# ML estimates

ML-r2SCAN gives Pt3Si on 3C-SiC(110) a γ_int of 0.87 J/m2. ML-r2SCAN predicts that a TiAl3 contact to ZnTe(001) has a γ_int of 1.04 J/m2. ML-r2SCAN gives a V3Rh contact to Si(111), with interfacial W a γ_int of 0.28 J/m2. ML-r2SCAN gives a Mo3Os contact to SiGe(110) a γ_int of 0.89 J/m2. ML-r2SCAN predicts that Ga on H-terminated diamond(110) has a γ_int of -0.24 J/m2. ML-r2SCAN gives a WN contact to Cd2SeTe(001) a γ_int of -0.66 J/m2. ML-r2SCAN gives a Ta5Si3 contact to O-terminated diamond(100) a γ_int of -2.11 J/m2. ML-r2SCAN gives AuGa2 on AlGaN2(10-10) a γ_int of 1.37 J/m2. ML-r2SCAN gives TiPt8 on c-BN(001) a γ_int of 3.74 J/m2. ML-r2SCAN predicts that a CuGa2 contact to ZnTe(001) has a γ_int of 0.63 J/m2. ML-r2SCAN predicts that MoB on CdS(0001) has a γ_int of 1.56 J/m2. ML-r2SCAN predicts that an IrTe2 contact to Si(111), with interfacial Pt has a γ_int of -0.25 J/m2. ML-r2SCAN gives a Re contact to GaP(100) a γ_int of 1.34 J/m2. ML-r2SCAN predicts that an ErSb contact to InP(100) has a γ_int of -0.06 J/m2. ML-r2SCAN predicts that an YZn contact to Ga2AsP(110) has a γ_int of -1.34 J/m2. ML-r2SCAN predicts that Zr3Cu4Si2 on Ga2AsSb(110) has a γ_int of 0.51 J/m2. ML-r2SCAN gives an YIn3 contact to ZnS(001) a γ_int of -0.42 J/m2. ML-r2SCAN predicts that a TaSn2 contact to diamond(100) has a γ_int of 4.25 J/m2. ML-r2SCAN predicts that a TiIr contact to AlGaAs2(110) has a γ_int of 0.76 J/m2. ML-r2SCAN predicts that a WSi2 contact to Ge(110) has a γ_int of 1.78 J/m2. ML-r2SCAN gives a ZrCr2 contact to Ge(100) a γ_int of -0.11 J/m2. ML-r2SCAN predicts that a Ti3Pt contact to InP(100) has a γ_int of -0.37 J/m2. ML-r2SCAN gives a FeGe contact to Ge(100) a γ_int of 1.50 J/m2. ML-r2SCAN gives WRh3 on BAs(001) a γ_int of 1.02 J/m2.